# Surrogate-model predictions for known or invented materials

1. Ba₁₂Sc₆Fe₃Cu₉O₂₈ [P3̄m1], Fe–Sc exchange defect, charge: 0: ML-r²SCAN defect formation energy E_form of a closely spaced antisite pair 0.97 eV
2. Hf4NbN5 [P-6m2], Hf and N on each other's sites, charge: 0: ML-r²SCAN defect formation energy E_form of a closely spaced antisite pair 10.46 eV
3. Ca₄LaO(PO₄)₃ [P2₁/m], La–Ca exchange defect, charge: 0: ML-r²SCAN defect formation energy E_form of a closely spaced antisite pair 0.19 eV
4. TeS [P1], S–Te exchange defect, charge: 0: ML-r2SCAN+rVV10 defect formation energy E_form of a closely spaced antisite pair 0.01 eV
5. BiSbTe₃ [Pnma], Sb–Bi exchange defect, charge: 0: ML-r²SCAN defect formation energy E_form of a closely spaced antisite pair 0.06 eV
6. NiGeO₃ [P4̄], Ni–Ge exchange defect, charge: 0: ML-r2SCAN+rVV10 defect formation energy E_form of a closely spaced antisite pair 2.53 eV
7. Y₃InAs₄ [P4̄3m], In–Y exchange defect, charge: 0: ML-r²SCAN defect formation energy E_form of a closely spaced antisite pair 0.87 eV
8. C₁₂H₁₁BrN₂O [P1̄], C–Br exchange defect, charge: 0: ML-r²SCAN defect formation energy E_form of a closely spaced antisite pair 3.07 eV